# Surrogate-model predictions for real and hypothetical materials (not first-principles results)

Sr2Sn (space group Pnma), Tm(Sr), in the growth regime where the defect forms most readily by ML-r2SCAN with HSE06 band edges (remark: further charges may be stable) → formation energy for E_F in the middle of the band gap 0.1 eV
BiAl2Se4 (space group P4/nnc), S(Se), in the growth regime where the defect forms most readily by ML-r2SCAN+rVV10 with HSE06 band edges (remark: further charges may be stable) → formation energy for E_F in the middle of the band gap 0.1 eV